Approximate values: calculated results with some random noise added.

What does approximate DFT-HSE06 give for the binding energy of the complex (isolated defects minus complex) for neutral pair from neutral constituents of the complex formed by fluorine at an interstitial site and zinc replacing gallium in wurtzite GaN (remark: Zn_Ga–F_i can rearrange into a lower defect; F_i can rearrange into a lower defect)? about 1.52 eV.
At the approximate DFT-HSE06 level, the binding energy of the complex (isolated defects minus complex) for neutral pair from neutral constituents for C on N's site next to Sc on Ga's site in wurtzite GaN (P63mc) is about 0.4 eV.
In the case of the complex formed by magnesium replacing hafnium and aluminum replacing hafnium in baddeleyite-type HfO<sub>2</sub> (remark: the host may rearrange around Al_Hf–Mg_Hf(0)), the binding energy of the complex (isolated defects minus complex) for neutral pair from neutral constituents from approximate DFT-HSE06 is 1.2 eV.
When the complex formed by antimony replacing silicon and arsenic replacing silicon in zinc-blende Si<sub>0.5</sub>Ge<sub>0.5</sub> (alloy with ordered site occupancy) is treated with approximate DFT-HSE06, the binding energy of the complex (isolated defects minus complex) for neutral pair from neutral constituents is -0.3 eV.
